SrZrO3 (I4/mcm), neutral O vacancy, O-rich / ML-r²SCAN / formation energy: 6.99 eV
Mg6In5Bi (Cmmm), (201) surface plane / ML-r²SCAN+rVV10 / specific surface energy: 0.61 J/m2
Er2MgO4 (Fd-3m), interstitial Mg / ML-r²SCAN+rVV10 with HSE06 band edges (remark: further charges may be stable; 4f levels left out) / donor level (+1/0) above Ev: 5.19 eV
Mg2SnO4 (I4/mmm) / ML-r²SCAN (remark: without LO-TO splitting) / maximum zone-center phonon frequency (no LO-TO splitting): 713 cm^-1
Cu3In2CrO6 (P63/mcm) / ML-r²SCAN+U (remark: without LO-TO splitting) / maximum zone-center phonon frequency (no LO-TO splitting): 729 cm^-1
TiSb2 deposited on InGaAs2 (110) / ML-r²SCAN / specific interface energy γi: 0.80 J/m2
interface of SiGe (Ge fraction 0.3125) with ZnS0.1875Se0.75Te0.0625 grown on Si0.5Ge0.5(001) / ML-HSE06 with spin–orbit coupling (remark: this method failed a lab check) / conduction band offset ΔEc (positive if lower in Si0.6875Ge0.3125): 0.28 eV
amorphous Ge61Hf27Pb12 oxide / ML-r²SCAN with HSE06's shift (remark: a learned potential made the glass; this method failed a lab check) / estimated Eg (Tauc): 4.62 eV
Fr2Ni(NO3)4 (P-1), (01-1) surface plane, from the bulk band edges / ML-HSE / ionization potential: 7.18 eV
Sc6PdAl3 (P21/m) / ML-r²SCAN / shear modulus: 39.7 GPa
Zn3In3AgF17 (P312) / ML-r²SCAN (remark: without LO-TO splitting) / maximum zone-center phonon frequency (no LO-TO splitting): 537 cm^-1
Ge2TiO6 (P42/mnm) / ML-HSE / estimated band gap: 3.24 eV
FeGaF6 (R-3) / ML-r²SCAN (remark: without LO-TO splitting) / maximum zone-center phonon frequency (no LO-TO splitting): 621 cm^-1
Li2Ta6ZnGe2S12 (Pnnm), (120) surface / ML-RPBE / RPBE-calculated adsorption energy E_ads for OOH: 2.64 eV
Li7Ba6Cu3MgGe4Si2S24 (P2), P(S) / an ML model of the study of a defect (r²SCAN, against HSE06's band edges) (remark: further charges may be stable) / ΔHf of the defect at EF = E_VBM + Eg/2 in its most favorable growth limit: 1.32 eV
CuAl2 (211)/CaHI (001) / ML-r²SCAN+rVV10 (remark: this method failed a lab check) / work of separation per unit area: 0.23 J/m2